Rough figures, taken from calculations and perturbed at random

β-Si3N4, O replacing a N atom by approximate HSE06 (remark: the host may rearrange around O_N(-1); the host may rearrange around O_N(-3); some electrons of O_N(-3) may be the host's own) => (-1/-3) level measured from the valence band maximum 5.42 eV
wurtzite AlN, Be_Al-C_N pair by approximate HSE06 (remark: Be_Al–C_N(+6) can rearrange into a lower defect; Be_Al–C_N(+6) may not be converged; Be_Al–C_N(+4) may not be converged) => thermodynamic charge transition level (+6/+4) from the valence band 0.57 eV
corundum (Al2O3), 1NN complex of a single Ge atom replacing Al with a vacancy left by a missing O atom by approximate HSE06 (remark: Ge_Al–v_O can rearrange into a lower defect) => (0/-1) level measured from the valence band maximum 6.47 eV
wurtzite GaN (P63mc), nearest-neighbor pair of Zn on the Ga site and As replacing a N atom by approximate HSE06 (remark: As_N–Zn_Ga can rearrange into a lower defect) => transition level above valence band (0/-1) 1.4 eV
β-Ga2O3 (C2/m), titanium on the gallium site by approximate HSE06 => (+1/0) level measured from the valence band maximum 3.57 eV
zincite (ZnO), Cu_Zn-V_Zn pair by approximate HSE06 => (0/-1) level measured from the valence band maximum 0.61 eV
zinc-blende GaAs (F-43m), Se on As's site next to interstitial H by approximate HSE06 => (+2/0) level measured from the valence band maximum 0.37 eV
CuAu-I ordered InGaAs2 (P-4m2), silicon in place of one indium atom paired with a gallium vacancy, an ordered alloy by approximate HSE06 (remark: Si_In–v_Ga(0) may not be converged; Si_In–v_Ga can rearrange into a lower defect) => (0/-1) level measured from the valence band maximum 0.24 eV
monoclinic ZrO2, titanium substituting for zirconium beside a silicon atom occupying a zirconium site by approximate HSE06 (remark: the host may rearrange around Si_Zr–Ti_Zr(+2); the host may rearrange around Si_Zr–Ti_Zr(+3)) => thermodynamic +3/+2 level above the valence band 0.34 eV
o-HfO2 (Pca21), C_O-H_i complex by approximate HSE06 => +1/-1 level relative to the VBM 3.41 eV
HfSiO4 (I41/amd), Ti on Hf's site next to a vacancy of O by approximate HSE06 => 0/-1 level relative to the VBM 3.71 eV
α-quartz SiO2, complex of interstitial K and B substituting for Si at nearest-neighbour separation by approximate HSE06 (remark: the host may rearrange around B_Si–K_i(-2); some electrons of B_Si–K_i(-2) may be the host's own) => 0/-2 charge-state transition energy above the VBM 7.38 eV